Properties predicted by machine learning

ML-r2SCAN+U run on BaCoP2O7 (space group P-1), 300 K finished: isotopically pure κ_ph = 1.86 W/m·K
ML-DFT (r2SCAN) run on CaLa2H8 (space group Immm) finished: estimated E_g = 1.58 eV